Estimates for ideal, clean interfaces

1. P63/mmc Ti2GaC(0001) on I4/mmm WSi2(001): ML-r²SCAN+rVV10 work of separation W_sep 4.68 J/m²
2. PdHg(111) grown on Ti(0001): ML-r²SCAN+rVV10 work of separation W_sep 3.79 J/m²
3. Au(100) grown on CuSe2(010): ML-r²SCAN+rVV10 work of separation W_sep 1.05 J/m²
4. LaCuO3(10-14) grown on hexagonal Co(0001): ML-r²SCAN+rVV10 work of separation W_sep 2.95 J/m²
5. Pm-3m Mg3NF3(100) on Fm-3m BaF2(110): ML-r²SCAN+rVV10 work of separation W_sep 1.13 J/m²
6. interface between Y(0001) and MgO(110): ML-r²SCAN+rVV10 (remark: this method failed a lab check: a work of adhesion's change between two substrates) work of separation W_sep 2.32 J/m²
7. Ag(111) grown on TaSi2(10-11): ML-r²SCAN+rVV10 work of separation W_sep 2.25 J/m²
8. interface between Ti(0001) and Sn-terminated SrSnO3(010): ML-r²SCAN+rVV10 (remark: this method failed a lab check: a work of adhesion's change between two substrates) work of separation W_sep 5.43 J/m²
9. I41/a SrZnF4(101) on P-3m1 Ag2BaS2(10-11): ML-r²SCAN+rVV10 work of separation W_sep 0.8 J/m²
10. P-6m2 MoC(10-10) on Im-3m W(100): ML-r²SCAN+rVV10 work of separation W_sep 6.16 J/m²
11. β-MoTe2(001) grown on CsAgO(110): ML-r²SCAN+rVV10 (remark: this method failed a lab check: work of separation) work of separation W_sep 0.4 J/m²
12. ThN(111) grown on Ca(110): ML-r²SCAN+rVV10 work of separation W_sep 1.74 J/m²
13. SrSn(001) grown on TaAs2(20-1): ML-r²SCAN+rVV10 work of separation W_sep 1.47 J/m²
14. TaTe2(20-1) grown on TiSi(210): ML-r²SCAN+rVV10 work of separation W_sep 0.76 J/m²
15. Pt3Ge2(100) grown on hexagonal CdSe(11-20): ML-r²SCAN+rVV10 (remark: this method failed a lab check: work of separation) work of separation W_sep 1.58 J/m²
16. YB2(10-11) grown on Ba2PbO4(001): ML-r²SCAN+rVV10 (remark: this method failed a lab check: work of separation) work of separation W_sep 3.26 J/m²
17. TlErS2(0001) grown on CdF2(111): ML-r²SCAN+rVV10 work of separation W_sep 0.33 J/m²
18. Fm-3m Ir(111) on Pm-3m Ca3BiN(100): ML-r²SCAN+rVV10 (remark: this method failed a lab check: work of separation) work of separation W_sep 2.05 J/m²
19. Fm-3m LaSe(100) on I4/mmm NbPd3(001): ML-r²SCAN+rVV10 work of separation W_sep 2.12 J/m²
20. interface between Pb(111) and MoSi-terminated Mo3Si(001): ML-r²SCAN+rVV10 (remark: this method has passed no lab check, and failed one on pairs that react) work of separation W_sep 1.8 J/m²
21. Bi2In4S9(001) grown on BP(110): ML-r²SCAN+rVV10 work of separation W_sep 1.08 J/m²
22. Cmce Ga(001) on Pna21 ZnCl2(100): ML-r²SCAN+rVV10 (remark: this method failed a lab check: work of separation) work of separation W_sep 0.6 J/m²
23. P63/mmc Cr2AlC(10-10) on Fm-3m ErSb(100): ML-r²SCAN+rVV10 work of separation W_sep 1.33 J/m²
24. Co2MnSi(110) grown on TbTe(100): ML-r²SCAN+rVV10 work of separation W_sep 1.88 J/m²